Estimated by a model fitted to DFT

Within ML-estimated HSE06, a complex of Lu at a site normally held by Si and the V_O defect at nearest-neighbour separation in alpha-quartz SiO2 in P3221 is found to have a binding energy with the Fermi level at the valence band's top of 2.13 eV.
Zn on C's site next to interstitial Na in 3C-SiC was studied in surrogate HSE06, where its binding energy associated with Zn_C(0) + Na_i(+1) → Zn_C–Na_i(+1) equals 0.7 eV.
A single I atom replacing O directly beside the Sn-on-Hf substitution in monoclinic HfO2 in P21/c was studied in ML-estimated HSE06, where its binding energy when E_F lies at the host's own trapped hole's level equals 0.08 eV.
Within ML-HSE06, the nearest-neighbour configuration of one Se atom in place of a host N atom and C substituting for Ga in alpha-GaN is found to have a neutral complex dissociation energy of 1.29 eV.
Within ML-HSE06, the nearest-neighbour configuration of the V_Si defect and one W atom in place of a host Hf atom in hafnon (HfSiO4) is found to have a pair binding energy for a Fermi level at the conduction band's bottom of -3.02 eV.
Within ML-estimated HSE06, Cl on O's site next to Mo on Ge's site in quartz-type GeO2 is found to have a binding energy (positive if they attract) (Cl_O(0) + Mo_Ge(0) → Cl_O–Mo_Ge(0)) of 0.65 eV.
Within ML-estimated HSE06, the N interstitial and Zn occupying one Al site on neighbouring sites in wurtzite AlN is found to have a E_B (neutral) of 2.41 eV.
The Cu_i defect and S on the O sublattice on neighbouring sites in α-Al2O3 was studied in surrogate HSE06, where its pair binding energy at total charge +5 equals -1.4 eV.
Na on the Hf sublattice and Ge substituting for Hf side by side in HfZrO4 in Pc (an ordered alloy) was studied in ML-HSE06, where its binding energy (positive if they attract) (Ge_Hf(0) + Na_Hf(0) → Ge_Hf–Na_Hf(0)) equals 0.89 eV.
Ge on Mo's site next to Zn on Mo's site in 2H-MoS2 in P63/mmc was studied in ML-predicted HSE06, where its binding energy evaluated at the valence band's top equals 0.38 eV.
Interstitial sodium beside a Mn_i interstitial in diamond cubic Si in Fd-3m was studied in ML-estimated HSE06, where its binding energy for E_F pinned at mid-gap equals -0.05 eV.